crystal & symmetry & system & method & remark & (0/1+) CTL above the VBM [eV] \\
\hline
BiB$_{2}$S$_{4}$ & P4/nnc, no. 126 & antisite bismuth on the boron sublattice (Bi$_{\mathrm{B}}$) & ML-HSE06 & further charges may be stable & 0.94 \\
HfTi$_{3}$O$_{8}$ & P$\bar{1}$, no. 2 & interstitial hydrogen (H$_{\mathrm{i}}$) & ML-r2SCAN with HSE06 band edges & further charges may be stable & 3.47 \\
Ba$_{8}$In$_{8}$O$_{19}$ & Cm, no. 8 & fluorine replacing oxygen (F$_{\mathrm{O}}$) & ML-r2SCAN with HSE06 band edges & further charges may be stable & 2.12 \\
SnP$_{4}$ & P4$_{1}$2$_{1}$2, no. 92 & silicon replacing phosphorus (Si$_{\mathrm{P}}$) & ML-r2SCAN with HSE06 band edges & further charges may be stable & 0.16 \\
AgTiVO$_{5}$ & P2$_{1}$/m, no. 11 & antisite oxygen on the titanium sublattice (O$_{\mathrm{Ti}}$) & ML-DD-RSH-CAM & further charges may be stable & 1.12 \\
SrMgO$_{2}$ & Pnma, no. 62 & gallium replacing magnesium (Ga$_{\mathrm{Mg}}$) & ML-HSE06 & further charges may be stable & 4.62 \\
In$_{3}$CrO$_{6}$ & Imm2, no. 44 & antisite oxygen on the indium sublattice (O$_{\mathrm{In}}$) & ML-HSE06 & further charges may be stable & 0.81 \\
Al17O21N3 & P1 & Fe on Al's site & ML-r2SCAN with HSE06 band edges & further charges may be stable & 0.59 \\
NbS3 & P21/c & Br on S's site & ML-r2SCAN+rVV10 with HSE06 band edges & further charges may be stable & 0.36 \\
Li$_{2}$Ca$_{5}$Cd$_{6}$As$_{8}$ & Fdd2, no. 43 & arsenic self-interstitial (As$_{\mathrm{i}}$) & ML-r2SCAN with HSE06 band edges & further charges may be stable & 0.37 \\
Zn3(AsO4)2 & P21/c & F on O's site & ML-r2SCAN with HSE06 band edges & further charges may be stable & 3.36 \\
BaSb$_{2}$O$_{6}$ & P$\bar{3}$1m, no. 162 & lead replacing oxygen (Pb$_{\mathrm{O}}$) & ML-HSE06 & further charges may be stable & 3.33 \\